| Formula | Space group | Functional | Remark | Result |
|---|---|---|---|---|
| Tm3InO | Pbam, orthorhombic | ML-r²SCAN+rVV10 | - | ΔEf -1.6 eV atom⁻¹ |
| InAs1−xSbx (x = 0.125)/InP1−xSbx (x = 0.5625) heterojunction on a (001) GaSb substrate | - | ML-HSE06+SOC | this method failed a lab check | conduction band offset Ec(InP0.4375Sb0.5625) − Ec(InAs0.875Sb0.125) 0.5 eV |